Estimates, from a fitted model

For each compound: ML-estimated formation enthalpy per atom [eV/atom]; ML-estimated shear modulus [GPa]; ML-estimated thermal conductivity [W/(m K)]; ML-estimated bulk modulus K [GPa]; ML-estimated CTE [10⁻⁶/K]
Al₂As₃H₁₂N₃O₁₂ = -1.2 20.2 1.56 35.0 19
Al₃Eu = -0.35 44.0 15.6 60 17
SnHBr₃ = -0.67 5.5 0.57 11.8 30
magnesium azide = 0.21 18.9 5.2 32.8 26
Sc₄Yb₃P₆N₁₇ = -1.4 97 8.2 172 5.6
LuRhS3 = -1.4 49.2 3.69 107 10
MgSbO₃ = -2.2 63 4.63 120 9
Mn2Nb2O7 = -2.6 58 2.41 157 7.4
europium(II) bromide = -2.4 12.5 1.02 28.8 24
Nb3Fe = -0.05 78 18.0 204 7.5
PtI₂Cl₄ = -0.43 6.3 1.07 12.1 33
CrH2 = -0.05 71 20.6 100 16
TaPd = -0.34 83 37.5 210 8
Au2FeSiSe4 = -0.29 17.0 0.84 51 9
indium suboxide (I4₁/amd, No. 141) = -0.9 22.0 14.3 46.9 19
NdGe₆N₉ = -0.40 82 8.1 155 4.7